Neural-network predictions for known or invented materials.

Compound	Space group	System	Functional	Remark	Result
hexagonal CrSi2(10-10) contacted by cubic NiAl(111)	-	-	ML-r2SCAN+rVV10 with HSE06 band edges	this method failed a lab check	n-type Schottky barrier 1.08 eV
CoAuF6	P-1	(010) surface, from the bulk band edges	ML-HSE06	-	ionisation energy 10.40 eV
orthorhombic RuSb2(010)/hexagonal WSe2(0001) interface, fit 2	-	-	ML-r2SCAN+rVV10 with HSE06 band edges	-	VBO (RuSb2 − WSe2) -0.10 eV
Pb2Ge(SO3)4	R-3m	-	ML-r²SCAN	without LO-TO splitting	ω_max(Γ) 1087 cm-1
ZrFeCoAs	Pnma	-	ML-r2SCAN+rVV10	-	predicted band-gap energy 0.00 eV
Mg(0001)–B-terminated ZrB2(0001) (aluminium diboride type) interface	-	-	ML-r2SCAN+rVV10	this method failed a lab check	work of separation W_sep 3.85 J/m2
crystalline ScTa on amorphous HfO2 with 4.5 O/nm² between them	-	-	ML-r²SCAN	a learned potential made the glass; this method failed a lab check	effective work function (EWF) 3.51 eV
Mg2Zn2Al3	C2/m	-	ML-r²SCAN	-	predicted band-gap energy 0.00 eV
Y4Sb12Te21S3	Pbam	-	ML-r2SCAN and r2SCAN+rVV10	-	static dielectric constant 49.8
C20H18F2N4	C2/m	-	ML-HSE06+D3	-	predicted band-gap energy 3.93 eV
zinc silicate phase IV	-	interstitial H (H(i))	an ML model of the study of a defect (r2SCAN, against HSE06's band edges)	further charges may be stable	E_form (mid-gap Fermi level, growth conditions favoring the defect) 0.34 eV
Si0.34375Ge0.65625/Zn0.75Mg0.25S0.5Se0.3125Te0.1875 on Ge(110)	-	-	ML-HSE06+SOC	this method failed a lab check	CBO (Zn0.75Mg0.25S0.5Se0.3125Te0.1875 − Si0.34375Ge0.65625) 0.15 eV
La3RhGa3	Cmcm	-	ML-r²SCAN	-	predicted band-gap energy 0.00 eV
ZrB2 on AlN(10-10)	-	-	ML-r2SCAN with HSE06 band edges	this method failed a lab check	n-type Schottky barrier 2.61 eV
K10Sn(PO4)4	P1	-	ML-r2SCAN+rVV10 and HSE06	-	static dielectric constant 7.9
cubic LuNiSb(110)/rhombohedral Al2O3(11-23) interface, fit 4	-	-	ML-r2SCAN+rVV10 with HSE06 band edges	-	VBO (LuNiSb − Al2O3) 4.71 eV
2H-silver aluminate	-	C atom occupying an O lattice site (CO)	ML-r2SCAN with HSE06 band edges	further charges may be stable	(+/0) defect level above the top of the valence band 0.90 eV
amorphous Mg44Hf27Ni15Ti14 oxide	-	-	ML-r²SCAN	a learned potential made the glass	static dielectric constant 16.1
Ce(001)–SiO2(0001) (quartz structure) interface	-	-	ML-r2SCAN+rVV10 with HSE06 band edges	-	n-type Schottky barrier 1.19 eV
Ag3SbSe2S2	C2	Cl atom occupying a S lattice site (ClS), defect formation energy minimized over growth conditions	ML-r2SCAN+rVV10 with HSE06 band edges	further charges may be stable	formation energy with the Fermi level at midgap 0.82 eV
CoB	Cmcm	-	ML-r²SCAN	without LO-TO splitting	ω_max(Γ) 762 cm-1
film of Sn3Cd on a-ZrO2	-	-	ML-r²SCAN	a learned potential made the glass	work of adhesion W_ad for rigid separation 0.47 J/m2
amorphous Ti75Ta11Nb8Zr6 oxide	-	-	ML-r²SCAN	a learned potential made the glass	static dielectric constant 29.2
Hf3SiTe4O4	P4/nbm	(110) surface	ML-r2SCAN+rVV10	-	ionisation energy 5.05 eV